Estimated by a model fitted to DFT

When vanadium migration by the interstitial mechanism in AlN (space group P63mc) (wurtzite, charge +1) is calculated with ML-estimated r2SCAN, the migration barrier is 2.31 eV.

When the Mg_W-Se_S pair in bulk 2H-WS2 is calculated with surrogate HSE06, the binding energy (positive if they attract) (between neutral defects) is 0.33 eV.

We ran estimated HSE06 on the interstitial Nb atom, q = +4 in SiC (4H) and found that its migration barrier is 2.04 eV.

When the Li_Ga-Ta_Ga pair in zinc-blende GaAs is calculated with ML-predicted HSE06, the complex binding energy for total charge 0 is 1.19 eV.

We ran ML-predicted HSE06 on Ga on O's site next to Te on O's site in alpha-Al2O3 and found that its energy lowering upon pairing, Ga_O(+3) + Te_O(0) → Ga_O–Te_O(+3) is 1.73 eV.

When the Sr_Hf-Zn_Hf pair in Hf0.5Zr0.5O2 in hafnia's polar orthorhombic form, with Hf and Zr in alternate (001) planes is calculated with ML-predicted HSE06 (remark: shallow levels aren't counted), the (+1/0) level measured from the valence band maximum is 0.59 eV.

When B replacing an In atom paired with a C interstitial in ZB InP is calculated with ML-estimated HSE06 (remark: shallow levels aren't counted), the (+1/0) level measured from the valence band maximum is 0.77 eV.

We ran ML-predicted HSE06 on substitutional Al on the Ca sublattice paired with a Li interstitial in fluorite CaF2 and found that its pair binding energy (Al_Ca(-1) + Li_i(+1) → Al_Ca–Li_i(0)) is 1.48 eV.

We ran surrogate HSE06 on Lu substituting for Hf as a nearest neighbour of an extra N atom between lattice sites in monoclinic HfO2 and found that its binding energy (positive if they attract) (Fermi level at the conduction band's bottom) is -0.39 eV.

When a complex of iron at a gallium site and interstitial iron in monoclinic Ga2O3 is calculated with estimated HSE06, the binding energy for all-neutral constituents is 0.82 eV.

We ran ML-predicted HSE06 on a complex of Sn occupying one Zn site and Be at a site normally held by Zn at nearest-neighbour separation in wurtzite ZnO and found that its pair binding energy (Be_Zn(0) + Sn_Zn(+2) → Be_Zn–Sn_Zn(+2)) is 0.18 eV.

When Ga-site Zr with an adjacent Ga vacancy in charge state -2 in GaP (space group F-43m) (zinc-blende) is calculated with estimated HSE06, the migration enthalpy is 2.22 eV.

When In on Zr's site next to interstitial Li in monoclinic ZrO2 is calculated with ML-predicted HSE06 (remark: shallow levels aren't counted), the ε(0/-2) referenced to the valence band edge is 5.18 eV.

We ran ML-HSE06 on substitutional Mn on the Ga sublattice beside a Lu atom occupying a Ga site in wurtzite GaN and found that its binding energy in the neutral charge state is 0.22 eV.

We ran ML-HSE06 on one C atom in place of a host O atom as a nearest neighbour of N substituting for O in MgO (space group Fm-3m) (remark: shallow levels aren't counted) and found that its transition level for +2/+1 relative to the VBM is 2.39 eV.

We ran ML-estimated HSE06 on the nearest-neighbour pair of one Fe atom in place of a host Zn atom and substitutional Ge on the Zn site in zinc-blende ZnS (space group F-43m) (remark: shallow levels aren't counted) and found that its transition level above valence band (+2/0) is 1.74 eV.

We ran ML-predicted HSE06 on a complex of a P atom occupying a Si site and a Co_i interstitial in diamond cubic Si (space group Fd-3m) and found that its binding energy associated with P_Si(+1) + Co_i(0) → P_Si–Co_i(+1) is -0.05 eV.

When the Mg_Mo-Si_Mo complex in molybdenite (MoS2) (space group P63/mmc) is calculated with ML-HSE06 (remark: shallow levels aren't counted), the transition level above valence band (-1/-2) is 0.58 eV.

When Ta in interstitial configuration with charge +2 in crystalline InGaZnO4, with Ga and Zn ordered in rows is calculated with surrogate r2SCAN, the migration barrier is 1.05 eV.

We ran ML-predicted HSE06 on C at a N site beside C in place of one N atom in beta-Si3N4 and found that its energy gain upon C_N(0) + C_N(+1) → C_N–C_N(+1) is 0.71 eV.

When Mn atom at an interstitial site carrying total charge +2 in GaSb (space group F-43m) (zinc-blende) is calculated with estimated r2SCAN, the kinetic barrier to long-range diffusion is 0.6 eV.

We ran surrogate HSE06 on fluorine substituting for nitrogen paired with titanium at a boron site in h-BN and found that its pair binding energy (F_N(0) + Ti_B(0) → F_N–Ti_B(0)) is 2.27 eV.

We ran surrogate HSE06 on a complex of Se on the O site and a vacant O site in antiferrodistortive SrTiO3 and found that its stabilization energy of the pair in Se_O(0) + v_O(+2) → Se_O–v_O(+2) is 0.29 eV.

When Ge on C's site next to interstitial vanadium (V, which isn't a vacancy) in C (space group Fd-3m) is calculated with estimated HSE06 (remark: shallow levels aren't counted), the transition level ε(2+/+) measured from the VBM is 1.71 eV.